Surrogate-model predictions

P6/mmm SrAg5(0001)/P6_3/mmc C(0001); ML-r2SCAN+rVV10; work of separation: 0.47 J/m²
P-62m Pd2Ge(10-10)/Fm-3m TaN(100); ML-r2SCAN+rVV10; work of separation: 2.4 J/m²
Cmcm CrB(010)/Fm-3m SrF2(111); ML-r2SCAN+rVV10 (remark: this method failed a lab check: work of separation); work of separation: 0.71 J/m²
P6/mmm YSi2(11-20)/P6_3/mmc Mg3BN3(10-10); ML-r2SCAN+rVV10 (remark: this method failed a lab check: work of separation); work of separation: 1.2 J/m²
Pnma IrGe(001) on Cmcm HfGe2(001); ML-r2SCAN+rVV10; work of separation: 2.36 J/m²
Pm-3m NbIr3(100)/F-43m AlSb(100); ML-r2SCAN+rVV10 (remark: this method failed a lab check: work of separation); work of separation: 3.88 J/m²
Fm-3m NbC(100)/Pnnm InS(010); ML-r2SCAN+rVV10 (remark: this method failed a lab check: work of separation); work of separation: 1.08 J/m²
I-42d CdSnAs2(100)/Fd-3m MgRh2O4(100); ML-r2SCAN+rVV10; work of separation: 2.44 J/m²
Fm-3m Pt(111)/R-3c IrF3(10-14); ML-r2SCAN+rVV10 (remark: this method failed a lab check: work of separation); work of separation: 2.21 J/m²
Pnna BiNbO4(010)/P6_3/mmc Al5C3N(0001); ML-r2SCAN+rVV10; work of separation: 0.63 J/m²
RuAl(110) on CaWO4(001); ML-r2SCAN+rVV10 (remark: this method failed a lab check: a work of adhesion's change between two substrates); work of separation: 0.87 J/m²
Cmcm YSi(010)/Cmcm TlI(010); ML-r2SCAN+rVV10 (remark: this method failed a lab check: work of separation); work of separation: 0.74 J/m²
Pmn21 Cu3AsS4(010) on R-3m CuRhO2(01-12); ML-r2SCAN+rVV10; work of separation: 1.46 J/m²
Fd-3m LaRu2(100)/I-4 ZnGa2S4(100); ML-r2SCAN+rVV10 (remark: this method failed a lab check: work of separation); work of separation: 2.28 J/m²
Fm-3m Ca(111) on P63/mmc Hf2S(0001); ML-r2SCAN+rVV10; work of separation: 2.55 J/m²
Pm-3m LaPd3(110)/P31c Ge3N4(10-10); ML-r2SCAN+rVV10 (remark: this method failed a lab check: work of separation); work of separation: 3.18 J/m²